{"formula": "Cd(10-10)/ML PtS2 junction", "xc": "ML-r²SCAN+rVV10", "Wad (unrelaxed) [J/m^2]": 0.51}
{"formula": "ZrSiTe/ML ZrSe2 junction", "xc": "ML-r²SCAN+rVV10", "Wad (unrelaxed) [J/m^2]": 0.27}
{"formula": "monolayer SnS on TaN(110)", "xc": "ML-r²SCAN+rVV10", "Wad (unrelaxed) [J/m^2]": 3.93}
{"formula": "monolayer WS2 on In(101)", "xc": "ML-r²SCAN+rVV10", "Wad (unrelaxed) [J/m^2]": 0.40}
{"formula": "Hf(0001)/ML PtS2 junction", "xc": "ML-r²SCAN+rVV10", "Wad (unrelaxed) [J/m^2]": 4.92}
{"formula": "CoSi2(110)/ML PtS2 junction", "xc": "ML-r²SCAN+rVV10", "Wad (unrelaxed) [J/m^2]": 1.09}
{"formula": "Td-MoTe2/ML MoSSe (Se side down) junction", "xc": "ML-r²SCAN+rVV10", "Wad (unrelaxed) [J/m^2]": 0.27}
{"formula": "ZrSiSe/ML PtTe2 junction", "xc": "ML-r²SCAN+rVV10", "Wad (unrelaxed) [J/m^2]": 0.32}
{"formula": "Ni(100)/ML WS2 junction", "xc": "ML-r²SCAN+rVV10", "Wad (unrelaxed) [J/m^2]": 1.52}
{"formula": "monolayer WSSe (Se side down) on Y(0001)", "xc": "ML-r²SCAN+rVV10", "Wad (unrelaxed) [J/m^2]": 1.45}
{"formula": "monolayer SnO on Pt(110)", "xc": "ML-r²SCAN+rVV10", "Wad (unrelaxed) [J/m^2]": 2.98}
{"formula": "Rh(111)/ML MoTe2 junction", "xc": "ML-r²SCAN+rVV10", "Wad (unrelaxed) [J/m^2]": 1.68}